Estimates for ideal, clean interfaces

Within ML-estimated r2SCAN+rVV10, an Al(111) coating on orthorhombic perovskite-type YAlO3(010) (remark: this method failed a lab check: a work of adhesion's change between two substrates) is found to have an interfacial cleavage energy of 2 J m-2. a Ru(0001) coating on trigonal boria-type B2O3(01−11) was studied in ML-estimated r2SCAN+rVV10 (remark: this method failed a lab check: a work of adhesion's change between two substrates), where its interfacial cleavage energy equals 0.6 J m-2. HfTe2(0001) [P-3m1]/Pd2Si(10-10) [P-62m] was studied in ML-estimated r2SCAN+rVV10, where its work of separation (WoS) equals 0.9 J m-2. Within ML-estimated r2SCAN+rVV10, P-6m2 WC(10-10) on Pm-3n W(110) is found to have a work of separation (WoS) of 5.6 J m-2.